Surrogate-model predictions

At the estimated HSE06 level, niobium substituting for aluminum paired with silver substituting for aluminum in rhombohedral perovskite lanthanum aluminate shows an E$_b$ for E$_F$ = E$_v$ + E$_g$/2 (energy cost of separating the pair) of 0.8 eV.

According to surrogate HSE06, lithium at an interstitial site paired with titanium substituting for copper in cubic cuprous oxide (space group Pn-3m) has an E$_b$ for neutral pair from neutral constituents (energy cost of separating the pair) of 0.62 eV.

According to ML-estimated HSE06, nickel substituting for gallium paired with cadmium substituting for gallium in cubic gallium phosphide has an E$_b$ for Cd$_\text{Ga}^{-1}$ + Ni$_\text{Ga}^{0}$ + h⁺ ⇌ (Cd$_\text{Ga}$-Ni$_\text{Ga}$)$^{0}$ (energy cost of separating the pair) of 0.26 eV.

According to estimated HSE06, La on Hf's site next to interstitial F in HfZrO4 (space group Pc) (an ordered alloy) has an E$_b$ for Fermi level at the host's own trapped hole's level (energy cost of separating the pair) of 1.13 eV.

At the ML-predicted HSE06 level, nitrogen substituting for phosphorus paired with germanium substituting for indium in zinc-blende indium phosphide shows an E$_b$ for Ge$_\text{In}^{+1}$ + N$_\text{P}^{0}$ + 2 e⁻ ⇌ (Ge$_\text{In}$-N$_\text{P}$)$^{-1}$ (energy cost of separating the pair) of -0.09 eV.

According to estimated HSE06, chlorine at an interstitial site paired with silicon substituting for arsenic in zinc-blende gallium arsenide has an E$_b$ for p-type limit, E$_F$ = E$_v$ (energy cost of separating the pair) of 0.84 eV.

At the ML-predicted HSE06 level, selenium on a lattice site paired with fluorine on a lattice site in diamond (carbon) shows an E$_b$ for F$_\text{C}^{0}$ + Se$_\text{C}^{+1}$ ⇌ (F$_\text{C}$-Se$_\text{C}$)$^{+1}$ (energy cost of separating the pair) of 5.38 eV.

According to ML-predicted HSE06, chromium at an interstitial site paired with chlorine at an interstitial site in diamond cubic silicon (space group Fd-3m) has an E$_b$ for Cl$_\text{i}^{0}$ + Cr$_\text{i}^{0}$ ⇌ (Cl$_\text{i}$-Cr$_\text{i}$)$^{0}$ (energy cost of separating the pair) of 1.07 eV.